Estimates for ideal, clean interfaces

- I4/mcm Mo5Si3(110) on Fm-3m Pt(111): ML-r²SCAN+rVV10 work of separation (WoS) 5.1 J m-2
- I41/amd YSi2(101) on Pm-3m HoMg(100): ML-r²SCAN+rVV10 work of separation (WoS) 2.7 J m-2
- film of hexagonal Co(10-10) on InN(10-10): ML-r²SCAN+rVV10 (remark: this method failed a lab check: work of separation) work of separation (WoS) 2.3 J m-2
- film of Mo(111) on LaGa2(0001): ML-r²SCAN+rVV10 work of separation (WoS) 4.2 J m-2
- Fd-3m Pd13Te3(111) on P-3m1 SrMg2As2(0001): ML-r²SCAN+rVV10 (remark: this method failed a lab check: work of separation) work of separation (WoS) 2.3 J m-2
- R-3m SrZrN2(10-14) on Fm-3m RbBr(100): ML-r²SCAN+rVV10 work of separation (WoS) 0.4 J m-2
- film of Cu(100) on NdSF(001): ML-r²SCAN+rVV10 (remark: this method failed a lab check: work of separation) work of separation (WoS) 1.3 J m-2
- film of rhombohedral MoS2(0001) on KZnF3(110): ML-r²SCAN+rVV10 work of separation (WoS) 0.3 J m-2
- film of SrPd5(10-10) on ThSe(100): ML-r²SCAN+rVV10 work of separation (WoS) 3.2 J m-2
- film of Ba2NF(0001) on MoSe2(0001): ML-r²SCAN+rVV10 work of separation (WoS) 0.4 J m-2
- film of Mo3Al2C(110) on V3Sb(110): ML-r²SCAN+rVV10 work of separation (WoS) 5.5 J m-2
- film of Ti2GaN(0001) on CaF2(111): ML-r²SCAN+rVV10 (remark: this method failed a lab check: work of separation) work of separation (WoS) 0.8 J m-2